None of the values below was calculated or measured; each is a machine-learned estimate of what the named method would yield. Some random noise has been added.

If estimated HSE06 is used for the (Sb_B + Sn_B) complex in hexagonal BN, the resulting binding energy of the complex (neutral pair from neutral constituents, > 0 is attractive) is about 1.7 eV.
With the estimated HSE06 functional, the complex binding energy (neutral pair from neutral constituents, positive if bound) for beryllium incorporated on the silicon sublattice next to a vanadium interstitial in zinc blende Si$_{0.5}$Ge$_{0.5}$ (modeled as an ordered alloy) works out to 2.2 eV.
The estimated r2SCAN functional places the interfacial work of separation (both surfaces relaxed, impurity retained by the one that binds it more strongly) for an overlayer of W(110) on Fe2P-type Pd$_{2}$Si(10$\bar{1}$1) with 4.7 atoms/nm² of boron at the buried interface (remark: not checked against measurements) at about 3.0 J m-2.
Based on estimated r2SCAN, the bulk-to-interface segregation energy for oxygen at an interstitial site at the plane of contact between LaSn$_{3}$ and Si(110) (remark: an idealized interface) is estimated at -1.46 eV.
Estimated HSE06 predicts the binding energy E_b (neutral pair from neutral constituents, energy cost of separating the pair) for Cd on Si's site next to interstitial F in zinc-blende SiGe (F-43m, an ordered alloy) to be 0.7 eV.
With exchange and correlation described by estimated r²SCAN+rVV10, the work of adhesion (energy per area to part the interface into relaxed surfaces, leaving the impurity where the energy is lower) for Pt(001) on HfO$_{2}$(101) (tetragonal zirconia type) with 6.7 carbon atoms per square nanometre between them (remark: this method failed a lab check: a work of adhesion's change between two substrates) is 1.87 J m-2.
The estimated HSE06 number for the binding energy E_b for neutral defects (> 0 is attractive) of the (Ba_Sr–Ag_i) defect complex in tetragonal O3SrTi (I4/mcm) is about 0.7 eV.
Property: cluster binding energy (isolated neutral vacancy and dopants minus the neutral cluster); system: a vacant site bordered by two Mg and two In in substitutional positions in diamond cubic Si (Fd-3m); estimated HSE06 value: about 6.86 eV.
Within estimated r2SCAN, the bulk-to-interface transfer energy (dopant energy at the best interface site minus that in the semiconductor) for beryllium on a host lattice site at the Si(001) face beneath a layer of Ti$_{2}$Ga$_{3}$ (relaxed from COD 1522704) (remark: an idealized interface) comes to about -2.2 eV.
Based on estimated HSE06, the binding energy (cost of moving the two defects far apart, all species neutral) for substitutional palladium on the Te site and the Mo vacancy on neighbouring sites in MoTe$_{2}$ monolayer is estimated at 1.88 eV.
What does estimated r2SCAN give for the segregation energy (dopant energy at the best interface site minus that inside the semiconductor) of CaPb$_{3}$ (relaxed from COD 5910096) on Si(001) with tellurium on the Si sublattice at the interface (remark: an idealized interface)? -2.38 eV.
For La on Si's site next to vanadium on N's site in Si2N2O (Cmc21), estimated HSE06 gives the binding energy of the complex (neutral pair from neutral constituents, energy released on pairing) as 3.19 eV.
Turning to a vacancy decorated with two In on adjacent substitutional sites in diamond-cubic germanium with one platinum atom in an interstitial position attached (remark: all defects neutral), the estimated HSE06 incremental interstitial binding energy amounts to 3.22 eV.
